Rough figures, taken from calculations and perturbed at random

monoclinic HZO (HfZrO4) (Pc), Al-for-Zr substitution next to a F-for-O substitution, an ordered alloy; approximate HSE06 hybrid DFT; trap level Et − Ev (2−/−): 5.67 eV